formula; symmetry; functional; photovoltaic efficiency limit of a 0.5 μm film from direct optical transitions [%]
C8H18Br2O4; C2/m, monoclinic; ML-r²SCAN+rVV10 shifted to the HSE06 gap; 0.1
C19H16N2O2; P-1; ML-r²SCAN+rVV10 shifted to the HSE06 gap; 1.2
UTiAs2O10; Fddd; ML-r²SCAN shifted to the HSE06 gap; 0.0
BiCrGaO6Ru; R-3, rhombohedral; ML-r²SCAN+U shifted to the HSE06 gap; 20.8
C7H6SbIN4; P-1, triclinic; ML-r²SCAN+rVV10 shifted to the HSE06 gap; 1.5
Hg2S4Se3Tl2; R-3m, rhombohedral; ML-r²SCAN+rVV10 shifted to the HSE06 gap; 22.9
GaInN4Sr3; P3, trigonal; ML-r²SCAN shifted to the HSE06 gap; 17.7
Rb6Zr3Sc6Ge2S20; C2/m; ML-r²SCAN+rVV10 shifted to the HSE06 gap; 11.6
CsGdP4O12; P-1; ML-r²SCAN shifted to the HSE06 gap; 0.0
CuGaHfSe3; Cmcm; ML-r²SCAN shifted to the HSE06 gap; 27.3
KGeON; Pca21; ML-r²SCAN shifted to the HSE06 gap; 0.0
F6O2Pb3Sn; R-3m, rhombohedral; ML-r²SCAN+rVV10 shifted to the HSE06 gap; 0.1